Properties predicted by machine learning for real and hypothetical materials (not first-principles results):

According to ML-r2SCAN+U and HSE06, CeOF (P4/nmm, tetragonal) has a static k value of 16.
At the ML-r2SCAN meta-GGA level, Ba₄Ti₃C₅ (C2/m, monoclinic) shows a plasma frequency of 1.5 eV.
At the ML-r2SCAN+rVV10 level, BaAl₄Sb₂O₁₂ (I4/m, tetragonal) shows a directionally averaged lattice thermal conductivity κ_l at room temperature for a monoisotopic composition (Peierls–Boltzmann equation, r2SCAN) of 9 W/m-K.
At the ML-HSE06 hybrid DFT level, amorphous As47La33Ti20 oxide (remark: a learned potential made the glass) shows an estimated bandgap with tail states of 4.7 eV.
According to ML-r2SCAN meta-GGA, amorphous Si82Y18 oxynitride with 32% N (remark: a learned potential made the glass) has an estimated bandgap with tail states of 3.6 eV.
According to ML-r2SCAN meta-GGA, a film of Hf₃Ge₂ on α-Ga₂O₃(0001) has an interfacial energy σ of -3.5 J/m2.
At the ML-r2SCAN+rVV10 level, Pb₃(UO₂)₂(As₂O₇)(AsO₄)₂ (C2/c, monoclinic) shows an estimated band gap E_g of 2.3 eV.
According to ML-r2SCAN meta-GGA, Mo₃Nb in contact with a-SiO₂ (remark: a learned potential made the glass) has a work of separation with slabs frozen at the interface geometry of 1.9 J/m2.